Learned estimates of DFT results for materials that may not exist.

- Sc2Ti4O11 (C2/m), (110) slab: ML-DFT-r2SCAN E_vac − E_VBM 7.24 eV
- In0.3125Ga0.6875As0.125Sb0.875/In0.4375Al0.5625As0.125Sb0.875 heterojunction on InP0.125Sb0.875(110): ML-HSE06 + spin-orbit coupling (remark: this method failed a lab check) valence band offset (In0.3125Ga0.6875As0.125Sb0.875 relative to In0.4375Al0.5625As0.125Sb0.875) 0.29 eV
- amorphous Al54Ca41Si5 oxynitride with 17% N: ML-r2SCAN+rVV10 (remark: a learned potential made the glass) Young's modulus of elasticity 108 GPa
- MgNi2TeO6 (P21), (101) surface: ML-DFT-r2SCAN E_vac − E_VBM 5.88 eV
- β-Al0.75In0.5Ga0.75O3/β-(InxGa1−x)2O3 (x = 0.25) heterojunction on β-Al0.25Ga1.75O3(−201): an ML model of a dielectric-dependent hybrid + spin-orbit coupling (remark: this method failed a lab check) valence band offset (β-Al0.75In0.5Ga0.75O3 relative to β-In0.5Ga1.5O3) -0.04 eV
- interface between TaB and ZnS(110): ML-DFT-r2SCAN specific interface energy γ_i 1.77 J/m2
- Ce2Si5 (P4/mmm): ML-DFT-r2SCAN estimated band gap E_g 0.00 eV
- Ba7SiN6 (Pbcn), neutral vacant nitrogen site (Va_N), N-rich: ML-DFT-r2SCAN energy of formation 1.84 eV
- ZnSe/AlxGa1−xAs (x = 0.0625) heterojunction on Ge(110): ML-HSE06 + spin-orbit coupling (remark: this method failed a lab check) conduction band offset (Al0.0625Ga0.9375As relative to ZnSe) -0.01 eV
- ZnZrN2 (R-3m), nitrogen-on-zinc antisite (N_Zn): ML-DFT-HSE06 (remark: further charges may be stable) E(0/-1) - E_VBM 0.84 eV
- Y15ErO24 (C2): ML-DFT-r2SCAN static k value 12.7
- Ag2SnTe2Se (Cmc21), hydrogen interstitial (H_i): an ML model of the study of a defect (r2SCAN+rVV10, against HSE06's band edges) (remark: further charges may be stable) defect formation energy at mid-gap under the most favorable growth conditions 1.33 eV
- PtAs2 (Pa-3), temp. 300 K: ML-DFT-r2SCAN lattice thermal conductivity κ_l in the absence of isotopic disorder 30.8 W m⁻¹ K⁻¹
- LiZnAsSe4 (I-4), (100) slab: ML-DFT-r2SCAN E_vac − E_VBM 5.91 eV
- La4B2O (I4/mmm): ML-DFT-r2SCAN estimated band gap E_g 0.00 eV
- La4RuZn3 (I4/mmm): ML-DFT-PBEsol B_0 60 GPa